Estimated by a model fitted to DFT

{"compound": "MAX-phase Ti2GaN(0001)/α-Mg3Sb2(0001) interface", "method": "surrogate r²SCAN+rVV10", "remark": "this method failed a lab check: work of separation", "W_sep [J/m²]": 2.81}
{"compound": "orthorhombic NbB(010)/tetragonal Nb5Si3(110) interface", "method": "surrogate r²SCAN+rVV10", "W_sep [J/m²]": 4.29}